Output of a DFT surrogate for real and hypothetical materials (not calculations).

Calculations on ordered Zn$_{0.4}$Cd$_{0.6}$In$_{2}$O$_{4}$ (Fd$\bar{3}$m, No. 227) with ML-r2SCAN meta-GGA yield a vibrational free energy (600 K) of -70 meV/atom.

With ML-r²SCAN+U, we obtain for MoCr(SO4)2 (C2/m) a vibrational free energy (600 K) of -8 meV/atom.